Surrogate-model predictions

{"formula": "Pbcn Mo2C(101) on a P2_1 Te2O5(001) substrate", "xc": "estimated r2SCAN+rVV10", "remark": "this method failed a lab check: work of separation", "work of interfacial separation [J/m2]": 2.3}
{"formula": "P63/mmc Ho(0001) on R-3m B6As(10-11)", "xc": "estimated r2SCAN+rVV10", "remark": "this method failed a lab check: work of separation", "work of interfacial separation [J/m2]": 3.9}
{"formula": "P-3m1 PdTe2(0001) on a Fd-3m Fe3O4(111) substrate", "xc": "estimated r2SCAN+rVV10", "work of interfacial separation [J/m2]": 1.7}
{"formula": "P4/mmm MnPd(001) on a Fm-3m Pt(111) substrate", "xc": "estimated r2SCAN+rVV10", "work of interfacial separation [J/m2]": 4.8}